Machine-learning estimates, not calculations

crystal	space group	system	method	remark	result
C	Fd-3m	O on C's site next to interstitial Mn	ML-HSE06 hybrid DFT	shallow levels aren't counted	(2+/+) double donor level below the conduction band 5.15 eV
anatase (TiO2)	-	manganese interstitial paired with a fluorine-for-oxygen substitution (Mn_i–F_O)	surrogate HSE06 hybrid DFT	-	association energy (> 0 is attractive) for (F_O–Mn_i)⁵⁺ from F_O⁺ + Mn_i⁴⁺ -0.39 eV
diamond cubic Si	Fd-3m	substitutional antimony paired with substitutional bromine (Sb_Si–Br_Si)	ML-estimated HSE06 hybrid DFT	shallow levels aren't counted	(+/0) donor level above the valence band 0.85 eV
tetragonal SrTiO3	I4/mcm	B on Ti's site next to Re on Ti's site	ML-predicted HSE06 hybrid DFT	shallow levels aren't counted	(3+/2+) triple donor level above the valence band 0.45 eV